Estimates from a network trained on simulations for materials that may not exist.

With ML-r2SCAN, we obtain for monoclinic SrMgCdP2 (No. 8) a cell volume per atom of 23.9 A^3/atom.